Surrogate-model predictions

zinc-blende GaAs, Cu at a site normally held by Ga adjacent to a single Ge atom replacing Ga by ML-predicted HSE06 (remark: shallow levels aren't counted) → distance of the 0/-1 level below the conduction band 1.09 eV
monoclinic ZrO2 in P21/c, nearest-neighbour configuration of Ge on the Zr sublattice and Li at a site normally held by Zr by surrogate HSE06 → energy gain upon Ge_Zr(-2) + Li_Zr(-3) → Ge_Zr–Li_Zr(-5) -0.63 eV